Estimates for ideal, clean interfaces

1. zirconium trialuminide (101) [I4/mmm] deposited on sodium chloride (100) [Fm-3m]: ML-predicted r2SCAN+rVV10 (remark: this method failed a lab check: work of separation) work of separation 0.31 J/m²
2. VIr3(110) [Pm-3m] deposited on iron rhodium (100) [Pm-3m]: ML-predicted r2SCAN+rVV10 work of separation 5.6 J/m²
3. hafnium(0001) [P6_3/mmc] deposited on copper germanide (001) [Pmmn]: ML-predicted r2SCAN+rVV10 work of separation 3.58 J/m²
4. NaErS2(0001) [R-3m] deposited on SrMg2As2(0001) [P-3m1]: ML-predicted r2SCAN+rVV10 work of separation 0.59 J/m²